To the reader: each result here is what a machine-learned model estimates the named functional would give, not a calculation or measurement. Some random noise has been added.

For the work of separation after relaxation of the In(101)/tungsten carbide-type TaN(10-10) interface after the addition of an amount of N equivalent to 0.61 ML (remark: not checked against measurements), surrogate r2SCAN yields about 0.6 J/m2.
For the Pd(111)/rock salt-type CaO(110) interface with 1/2 ML of Ti (remark: this method failed a lab check: a work of adhesion's change between two substrates), the interfacial work of separation (both surfaces relaxed, impurity retained by the one that binds it more strongly) at the surrogate r2SCAN+rVV10 level of theory is 2.65 J/m².
For the relaxed work of separation for an interface holding 4.6e14 atoms/cm² of Zr between Pt(111) and baddeleyite-type HfO2(-111) (remark: not checked against measurements), the surrogate r2SCAN value is 1.6 J/m2.
The surrogate r2SCAN+rVV10 data give the work of separation for Al2O3(11-20) (corundum structure) covered first with 11.2 atoms of S per square nanometre and then with Nb(110) (remark: this method failed a lab check: a work of adhesion's change between two substrates) as 0.36 J/m².
The table lists the surrogate r2SCAN impurity-modified work of separation for the TiN(001)/SiO2(0001) (quartz structure) interface after the addition of 0.42 ML of Al (remark: not checked against measurements) as 0.35 J/m².
Question: For the Ba(110)/Sc2O3(110) (bixbyite structure) boundary decorated with 11.0 F atoms per square nanometre (remark: this method failed a lab check: a work of adhesion's change between two substrates), what is the work of separation (relaxed, with the impurity staying on whichever surface gives the lower energy) in surrogate r2SCAN+rVV10? Answer: 1.3 J/m2.
The surrogate r2SCAN impurity-modified work of separation for WO3(-101) (monoclinic tungsten trioxide structure) coated with Bi(0001), with C at 1.00 monolayer coverage at the boundary (remark: not checked against measurements) is about 0.15 J/m².
At the surrogate r2SCAN level, the relaxed separation energy per unit area for an overlayer of Ru(0001) on CdF2(111) (fluorite structure) with F at a coverage of 0.85 ML at the buried interface (remark: not checked against measurements) is about 0.01 J/m².
In this work, the interfacial work of separation (both surfaces relaxed, impurity retained by the one that binds it more strongly) for Ta-ended tungsten carbide-type TaN(10-12) covered first with 8.8e14 atoms/cm² of B and then with Cr(110) (remark: not checked against measurements) at the surrogate r2SCAN level is 5.1 J/m2.
According to surrogate r2SCAN, the interfacial work of separation (both surfaces relaxed, impurity retained by the one that binds it more strongly) for Cr(110) in contact with rock salt-type NbN(001) across an interface containing 6.9 N atoms per square nanometre (remark: not checked against measurements) equals 2.3 J/m².
When ε-TaN-type TaN(11-20) coated with CoAl(110), with 0.14 ML of S at the boundary (remark: this method has passed no lab check, and failed one on pairs that react) is treated with surrogate r2SCAN+rVV10, the relaxed work of separation (cost per unit area of detaching the film, with the impurity on the more favourable face) is 0.7 J/m².
The short answer is that the surrogate r2SCAN+rVV10 work of separation for a film of Os(0001) on RuSi(110) (caesium chloride structure) with 10.7 atoms/nm² of N at the interface (remark: this method has passed no lab check, and failed one on pairs that react) is 2.3 J/m².
Estimated relaxed separation energy per unit area for an interface holding a sheet density of 6.7e14 Cl atoms per cm² between RuAl(110) and β-YF3-type YF3(111) (remark: not checked against measurements) (surrogate r2SCAN): 0.1 J/m2.
As for the Ga(010)/ζ-Fe2N-type W2C(111) boundary decorated with 7.5 atoms/nm² of F (remark: not checked against measurements), the separation energy per unit area (after relaxation, impurity kept on the side that minimizes the energy) with surrogate r2SCAN comes out at 0.9 J/m2.
If surrogate r2SCAN+rVV10 is used for an interface holding N at 1/4 monolayer coverage between CuPd(110) and WO2(100) (tugarinovite structure) (remark: this method has passed no lab check, and failed one on pairs that react), the resulting impurity-modified work of separation is about 1.99 J/m².
Here the work of adhesion (energy per area to part the interface into relaxed surfaces, leaving the impurity where the energy is lower) for a layer of Mo(110) on a substrate of C-ended ζ-Fe2N-type W2C(110) with 11.3 atoms of C per square nanometre sandwiched between them (remark: not checked against measurements) is given by surrogate r2SCAN as 2.74 J/m2.
